Surrogate-model predictions for materials that may not exist:

Na2H3IO6 in R3, (0001) surface by ML-r2SCAN+rVV10 -> surface energy 0.42 J/m²
Ce2BTe in Cmcm by ML-HSE06 -> predicted Eg 0.00 eV
Rb3K2I5 in Imm2 by ML-r2SCAN+rVV10 -> predicted Eg 4.29 eV
Er2Te4SO14 in P-1 by ML-HSE06 (remark: 4f levels left out) -> predicted Eg 4.93 eV
Rh2Ir2Pt in I4/mmm by ML-r2SCAN (remark: without LO-TO splitting) -> highest Γ-point phonon frequency 229 cm-1
Al4GeAs2Se in I-4, temperature: 300 by ML-r2SCAN -> direction-averaged phonon thermal conductivity of the isotopically pure crystal at 300 K from the Boltzmann transport equation with r2SCAN 36 W/(m·K)
Ba8HfSiO12 in R-3c by ML-r2SCAN -> electronic dielectric constant 3.89
Ni(100) contact to monolayer WSi2N4 by ML-r2SCAN+rVV10 with HSE06 band edges (remark: this method failed a lab check) -> electron Schottky barrier 0.42 eV
LaNi4Pd in Cmmm by ML-r2SCAN -> predicted Eg 0.00 eV
Th4AuAs3 in Cmcm, (101) face by an ML model of the study of adsorption in HSE06+D4 (starting from r2SCAN's structures) -> ΔE_ads(CO) at the HSE06-D4 level -2.02 eV
Tl3Cr7O12 in C2/m, (001) face by ML-RPBE -> energy of chlorine adsorption with the revised Perdew–Burke–Ernzerhof (RPBE) functional -0.48 eV
AlGaAs2(110) with an YIr overlayer by ML-r2SCAN -> γ_int -0.15 J/m²
α-Ga2O3(11-20) with a CrB overlayer by ML-r2SCAN with HSE06 band edges (remark: this method failed a lab check) -> electron Schottky barrier 0.26 eV
SrMn2O4 in C2/c, (20-1) surface by ML-r2SCAN+rVV10 -> ionization potential (IP) 3.80 eV
Ca3MgU2N6 in C2/m, (112) face by ML-r2SCAN -> ionization potential (IP) 2.32 eV
CoS in P6_3/mmc by ML-r2SCAN+rVV10 -> G-modulus 68 GPa
Na4CaI6 in R-3c by ML-r2SCAN+rVV10 -> G-modulus 8.9 GPa
melt-quenched amorphous Ga2O3–HfO2–MgO (56.2 mol% Ga2O3, 25 mol% HfO2, 18.8 mol% MgO) by ML-r2SCAN+rVV10 (remark: a learned potential made the glass) -> Young's modulus of elasticity 121 GPa
Ho2NbO2 in I4/mmm, neutral niobium-site vacancy, Nb-rich conditions by ML-r2SCAN -> ΔEf 1.46 eV
melt-quenched amorphous GeO2–ZrO2–Al2O3 (48.3 mol% GeO2, 36.8 mol% ZrO2, 14.9 mol% Al2O3) by ML-r2SCAN (remark: a learned potential made the glass) -> ε(0) 11.9
LaMnTeO6 in P2_1/c, (11-1) face, from the bulk band edges by ML-HSE06 -> ionization potential (IP) 6.93 eV
Fm-3m Au(100) on R-3m Ba3Nb2O8(01-12), fit 2 by ML-r2SCAN+rVV10 with HSE06 band edges (remark: this method failed a lab check) -> electron Schottky barrier 3.11 eV
Rb2PdPtS3 in Fmmm, temperature: 300 by ML-r2SCAN+rVV10 -> direction-averaged phonon thermal conductivity of the isotopically pure crystal at 300 K from the Boltzmann transport equation with r2SCAN 1.93 W/(m·K)
Tm2MgTe4 in Fd-3m, 300 K by ML-r2SCAN+rVV10 -> isotopically pure κph 3.5 W/(m·K)
β-AlIn0.25Ga0.75O3/β-Al1.5Ga0.5O3 heterojunction, strained to β-Al2O3 (010) by an ML model of a dielectric-dependent hybrid + SOC (remark: this method failed a lab check) -> valence-band offset (first layer minus the second layer) 0.13 eV
MgMnPtCl8 in P-31c by ML-r2SCAN+U+rVV10 -> effective mass of holes 7.0 m₀
Cs4CdHg2As2P in Cc, phosphorus-site vacancy by ML-HSE06 (remark: further charges may be stable) -> (+1/0) thermodynamic transition level above the valence band edge 0.88 eV
Cs2NaYCl6 in Fm-3m by ML-r2SCAN+rVV10 -> bulk modulus B 25.0 GPa
LaYNiF8 in P2_13 by ML-r2SCAN+U -> predicted Eg 5.43 eV
GaP0.9375Sb0.0625/In0.6875Ga0.3125P heterojunction, strained to GaAs (110) by ML-HSE06 + SOC (remark: this method failed a lab check) -> conduction-band offset (second layer minus the first layer) -0.11 eV
H18C12S3N4 in P2_12_12_1 by ML-HSE06 -> predicted Eg 3.96 eV
melt-quenched amorphous Ge29Sb20Te30Se21 (at.%) by ML-r2SCAN+D3 (remark: a learned potential made the glass) -> ΔE_form -0.02 eV per atom